Machine-learning estimates, not calculations

We ran estimated DFT-HSE06 on Hf-site Sc paired with Na in an interstitial position (Sc_Hf–Na_i) in ferroelectric orthorhombic HfO2 (remark: shallow levels aren't counted) and found that its transition level above valence band (+1/0) is 0.5 eV.